Surrogate-model predictions

[ML-estimated r2SCAN+rVV10] orthorhombic ruthenium diarsenide (101)/orthorhombic arsenic pentoxide (100): ideal work of separation (W_sep) = 1.94 J/m²
[ML-estimated r2SCAN+rVV10] tetragonal BaNb₄O₆(001)/hexagonal AuSn(101̄0): ideal work of separation (W_sep) = 0.91 J/m²
[ML-estimated r2SCAN+rVV10] P21/m MoTe2(001) on Fm-3m Rb2PbCl6(111) (remark: this method failed a lab check: work of separation): ideal work of separation (W_sep) = 0.25 J/m²
[ML-estimated r2SCAN+rVV10] hexagonal NbAu₂(101̄0)/tetragonal iron palladium (101): ideal work of separation (W_sep) = 4.51 J/m²
[ML-estimated r2SCAN+rVV10] platinum(111) on dititanium nitride (101) (anti-rutile type) (remark: this method has passed no lab check, and failed one on pairs that react): separation work = 4.55 J/m²
[ML-estimated r2SCAN+rVV10] tetragonal tantalum dioxide (100)/MAX-phase V₂GaC(0001): ideal work of separation (W_sep) = 3.49 J/m²
[ML-estimated r2SCAN+rVV10] monoclinic Nb₆C₅(111̄)/orthorhombic Pd₂B(110): ideal work of separation (W_sep) = 3.1 J/m²
[ML-estimated r2SCAN+rVV10] R-3m PtTe(0001) on I4/mmm In(001): ideal work of separation (W_sep) = 0.72 J/m²
[ML-estimated r2SCAN+rVV10] Fm-3m CoSi2(111) on I4/mmm Ca2ZnN2(110) (remark: this method failed a lab check: work of separation): ideal work of separation (W_sep) = 2.01 J/m²
[ML-estimated r2SCAN+rVV10] trigonal tantalum hemicarbide (011̄1)/orthorhombic palladium monogermanide (011): ideal work of separation (W_sep) = 2.57 J/m²
[ML-estimated r2SCAN+rVV10] tetragonal CoPt(001)/cubic perovskite potassium tantalate (100) (remark: this method failed a lab check: work of separation): ideal work of separation (W_sep) = 0.35 J/m²
[ML-estimated r2SCAN+rVV10] P4/mbm Nb3B2(100) on P63/mmc Mo2GaC(10-10): ideal work of separation (W_sep) = 3.77 J/m²
[ML-estimated r2SCAN+rVV10] P4/mmm Sr2Nb5O9(001) on I4/mcm W2B(211): ideal work of separation (W_sep) = 2.11 J/m²
[ML-estimated r2SCAN+rVV10] orthorhombic AlGaN₂(100) [wurtzite (11-20)]/orthorhombic cadmium diphosphide (100): ideal work of separation (W_sep) = 1.03 J/m²
[ML-estimated r2SCAN+rVV10] lead(001) on calcium titanate (001) (orthorhombic perovskite type) (remark: this method failed a lab check: a work of adhesion's change between two substrates): separation work = 0.4 J/m²
[ML-estimated r2SCAN+rVV10] antifluorite diiridium phosphide (100)/orthorhombic platinum tetrafluoride (010) (remark: this method failed a lab check: work of separation): ideal work of separation (W_sep) = 2.21 J/m²
[ML-estimated r2SCAN+rVV10] rhombohedral strontium nitride iodide (112̄0)/rhombohedral antimony triiodide (101̄1): ideal work of separation (W_sep) = 0.75 J/m²
[ML-estimated r2SCAN+rVV10] tetragonal Sr₂Nb₅O₉(001)/body-centered tetragonal protactinium(110): ideal work of separation (W_sep) = 2.62 J/m²
[ML-estimated r2SCAN+rVV10] Pm-3m Pd3Sn(111) on R-3c InF3(11-20) (remark: this method failed a lab check: work of separation): ideal work of separation (W_sep) = 0.59 J/m²
[ML-estimated r2SCAN+rVV10] Pm-3m HfRu(100) on P4/mmm Sr2Nb5O9(001): ideal work of separation (W_sep) = 2.53 J/m²
[ML-estimated r2SCAN+rVV10] Fm-3m La(100) on I4/mmm K2MgH4(001) (remark: this method failed a lab check: work of separation): ideal work of separation (W_sep) = 0.53 J/m²
[ML-estimated r2SCAN+rVV10] orthorhombic magnesium tetraboride (001)/orthorhombic aluminum tantalate (001): ideal work of separation (W_sep) = 1.39 J/m²
[ML-estimated r2SCAN+rVV10] tetragonal Nb₄N₅(100)/orthorhombic palladium monogermanide (101): ideal work of separation (W_sep) = 1.86 J/m²
[ML-estimated r2SCAN+rVV10] Fd-3m LaRu2(100) on Pm-3m Ni3Si(100): ideal work of separation (W_sep) = 3.82 J/m²
[ML-estimated r2SCAN+rVV10] Im-3m Fe(100) on Pm-3m CsHgF3(100) (remark: this method failed a lab check: work of separation): ideal work of separation (W_sep) = 2.48 J/m²
[ML-estimated r2SCAN+rVV10] tetragonal zirconium silicon sulfide (001)/tetragonal silver indium sulfide (101) (remark: this method failed a lab check: work of separation): ideal work of separation (W_sep) = 0.37 J/m²
[ML-estimated r2SCAN+rVV10] NaCl-type thulium nitride (100)/trigonal BaMg₂Bi₂(0001): ideal work of separation (W_sep) = 0.95 J/m²
[ML-estimated r2SCAN+rVV10] lead(001) on lanthanum gallate (120) (orthorhombic perovskite type) (remark: this method failed a lab check: a work of adhesion's change between two substrates): separation work = 0.53 J/m²
[ML-estimated r2SCAN+rVV10] Fm-3m Co2MnGa(100) on Fm-3m Au(111): ideal work of separation (W_sep) = 3.28 J/m²
[ML-estimated r2SCAN+rVV10] scandium(0001) on magnesium silicon nitride (100) (β-NaFeO2 type) (remark: this method failed its lab check): separation work = 2.81 J/m²
[ML-estimated r2SCAN+rVV10] tetragonal ditantalum silicide (211)/cubic calcium telluride (100) (remark: this method failed a lab check: work of separation): ideal work of separation (W_sep) = 1.12 J/m²
[ML-estimated r2SCAN+rVV10] P4/mmm MnPt(001) on P63/mmc Co(10-11): ideal work of separation (W_sep) = 4.44 J/m²